Estimated by a model fitted to DFT

ML-predicted r2SCAN+rVV10 predicts that a R-3m PdCoO2(01-12)/P-3m1 Ac2O3(01-11) stack (remark: this method failed a lab check: work of separation) has a work of separation of 1.7 J/m².

ML-predicted r2SCAN+rVV10 predicts that a Pm-3m HoTl(110)/P-4m2 Si3Ge(112) [diamond structure (110)] stack (remark: this method failed a lab check: work of separation) has a work of separation of 2.44 J/m².

ML-predicted r2SCAN+rVV10 predicts that P63/mcm Mn5Ge3(10-10) on Fm-3m Al(111) has a work of separation of 2.15 J/m².

ML-predicted r2SCAN+rVV10 predicts that Pm-3m TbMg(100) on Cmcm HfSi2(010) has a work of separation of 3.88 J/m².

ML-predicted r2SCAN+rVV10 predicts that a P6_3/mmc Nb2GaC(10-10)/Pm-3m RbCaF3(110) stack (remark: this method failed a lab check: work of separation) has a work of separation of 0.64 J/m².

ML-predicted r2SCAN+rVV10 gives the Co2Si-type Ni2Si(100)/Li(110) interface (remark: this method has passed no lab check, and failed one on pairs that react) a work of separation of 2.41 J/m².

ML-predicted r2SCAN+rVV10 predicts that an Im-3m Cs(110)/P6/mmm YSi2(10-10) stack has a work of separation of 0.81 J/m².

ML-predicted r2SCAN+rVV10 predicts that an Im-3m Cr(110)/F-43m BeTe(110) stack (remark: this method failed a lab check: work of separation) has a work of separation of 1.86 J/m².

ML-predicted r2SCAN+rVV10 predicts that P2/c ZnWO4(010) on Pmmn CrSBr(001) has a work of separation of 0.24 J/m².

ML-predicted r2SCAN+rVV10 predicts that a Fm-3m Co2MnGe(110)/Pnma Ir2Si(100) stack has a work of separation of 4.04 J/m².

ML-predicted r2SCAN+rVV10 gives a Pnnm CuSe2(010)/P6_3/mmc K3As(10-10) stack (remark: this method failed a lab check: work of separation) a work of separation of 0.64 J/m².

ML-predicted r2SCAN+rVV10 predicts that a Fm-3m CaF2(110)/Pnma GdAlO3(001) stack has a work of separation of 1.55 J/m².

ML-predicted r2SCAN+rVV10 predicts that an I-42d AgAlSe2(101)/P6_3/mmc AgAlO2(10-10) stack has a work of separation of 1.02 J/m².

ML-predicted r2SCAN+rVV10 gives a P4/nmm ThOS(001)/Fd-3m Si(110) stack a work of separation of 1.11 J/m².

ML-predicted r2SCAN+rVV10 predicts that a P6_3/mmc Tc(10-10)/Fm-3m Pt(100) stack has a work of separation of 5.53 J/m².

ML-predicted r2SCAN+rVV10 gives an I4_1/amd Sn(100)/Pm-3m Ni3Si(110) stack a work of separation of 3.29 J/m².